Predictions of a model fitted to DFT for real and hypothetical materials (not simulated directly).

- Si₂MoO₇ (space group Pbcn, orthorhombic): ML-r2SCAN+rVV10 bulk modulus 43.0 GPa